A machine-learned model estimated all of the following values to approximate the stated functional; they are not calculations or measurements. Some random noise has been added.

For a cadmium vacancy complexed with substitutional rhenium on the cadmium site (VCd–ReCd) in CdTe, the ML-hybrid DFT (HSE06) association energy (neutral pair from neutral constituents, energy cost of separating the pair) is 1.4 eV.
Checked the ML-DFT (r2SCAN) dopant segregation energy for one C atom in an interstitial position at the Si(111) face beneath a layer of TiPt3 (relaxed from COD 1539263) (remark: an idealized interface) and got about -4.0 eV.
The relaxed work of adhesion obtained with ML-DFT (r2SCAN) for the Nb(110)/Ti-ended Mn5Si3-type Ti5Si3(0001) junction incorporating 1.4e15 atoms/cm² of S (remark: not checked against measurements) is 2.8 J m-2.
With exchange and correlation described by ML-r2SCAN+rVV10, the work of separation after relaxation for the Nb(110)/CrB-type NbB(111) interface after the addition of 2.4 atoms of Zr per square nanometre (remark: this method has passed no lab check, and failed one on pairs that react) is 3.5 J m-2.
Property: E_bind (neutral defects, energy cost of separating the pair); system: a substitutional niobium atom complexed with a substitutional bromine atom in diamond-cubic germanium; ML-hybrid DFT (HSE06) value: 1.9 eV.
The ML-DFT (r2SCAN) data give the dopant segregation energy (best interface site relative to the semiconductor interior, negative if the interface is preferred) for the NiGe/Si(110) heterointerface hosting the Sn-on-Si substitution (remark: an idealized interface) as -0.04 eV.
Using ML-DFT (r2SCAN), we find that the bulk-to-interface transfer energy (dopant energy at the best interface site minus that in the semiconductor) for a single Ag interstitial at the interface of Si(001) with an overlayer of a-Ga0.7La0.3O1.5 (remark: an idealized interface; a learned potential made the glass) is about -1.27 eV.
ML-hybrid DFT (HSE06) puts the Eb (neutral pair from neutral constituents, > 0 is attractive) for Si on Ge's site next to vanadium on Ge's site in diamond-cubic Ge (Fd-3m) at about 0.4 eV.
System: the Hf-N pair (Hfᵢ–Nᵢ) in m-HfO₂; functional: ML-hybrid DFT (HSE06); association energy (neutral pair from neutral constituents, isolated defects minus complex): 4.43 eV.
The ML-hybrid DFT (HSE06) prediction for the binding energy (positive if they attract) (between neutral defects) of interstitial Al adjacent to interstitial H in molybdenite (MoS₂) (P6₃/mmc, no. 194) is 1.1 eV.
System: P on Si's site next to interstitial Na in zinc-blende SiGe (F-43m, an ordered alloy); functional: ML-hybrid DFT (HSE06); Eb (energy released on pairing) for neutral pair from neutral constituents: 0.8 eV.
ML-DFT (r2SCAN) predicts the interfacial segregation energy (energy at the preferred interface site, taking the semiconductor interior as zero) for the Be-on-Ge substitution placed at the TaGe2 (CrSi2 type)-on-Ge(111) interface (remark: an idealized interface) to be -0.6 eV.
For the segregation energy (final minus initial energy as the dopant leaves the semiconductor interior for the best interface site) of interstitial Hf at the Si(001) face beneath a layer of BaGe (remark: an idealized interface), ML-DFT (r2SCAN) yields -1.3 eV.
Turning to the W–Ni complex (W_Ge–Ni_i) in Ge (germanium), the ML-hybrid DFT (HSE06) binding energy Eb (isolated defects minus complex) for neutral defects amounts to 1.30 eV.
ML-DFT (r2SCAN) | an interface between a-Al0.6Nd0.4O1.5 and Si(001) containing the N interstitial (remark: an idealized interface; a learned potential made the glass) | dopant segregation energy (best interface site relative to the semiconductor interior, negative if the interface is preferred) | about -2.0 eV
Estimated E_b (neutral defects, > 0 is attractive) for the As–Pt complex (As_{O}–Pt_{i}) in zircon-type hafnium orthosilicate (ML-hybrid DFT (HSE06)): about 5.7 eV.
The table lists the ML-DFT (r2SCAN) bulk-to-interface segregation energy for Zr5Si3 on Si(111) with the Co_i defect at the interface (remark: an idealized interface) as -2.7 eV.
With exchange and correlation described by ML-DFT (r2SCAN), the work of adhesion (energy per area to part the interface into relaxed surfaces, leaving the impurity where the energy is lower) for W(110)/Ta-ended TaN(0001) (tungsten carbide type) with S at 0.14 monolayer coverage between film and substrate (remark: not checked against measurements) is 4.49 J m-2.
